About these data: all values are estimated by a machine-learned model of the named method and are neither calculated nor measured. Some random noise has been added.

Checked the surrogate r²SCAN dopant segregation energy for an interface between Ni₃B and Si (110) containing arsenic on a host lattice site (remark: an idealized interface) and got -0.39 eV.
The surrogate r²SCAN number for the interfacial dopant segregation energy of antimony substituting for Si located at the Si (001)/Ti₂In₅ (relaxed from COD 7222709) boundary (remark: an idealized interface) is -0.7 eV.
The surrogate r²SCAN prediction for the best-site segregation energy (interface minus semiconductor interior) of an interface between LaC₂ (relaxed from COD 4124622) and Si (001) containing the Be_Si substitutional defect (remark: an idealized interface) is -2.07 eV.
Estimated bulk-to-interface segregation energy for an interstitial sulfur atom at the interface between RhSi and Si (110) (remark: an idealized interface) (surrogate r²SCAN): -1.9 eV.
